{"compound": "ZrGeO4 (001) deposited on Rb2O (100)", "method": "ML-r2SCAN+rVV10 with HSE06 band edges", "CBO (ZrGeO4 − Rb2O) [eV]": -1.56}
{"compound": "Ge2As2Te5 (0001) deposited on Bi2Te2S (0001)", "method": "ML-r2SCAN+rVV10 with HSE06 band edges", "CBO (Ge2As2Te5 − Bi2Te2S) [eV]": 0.71}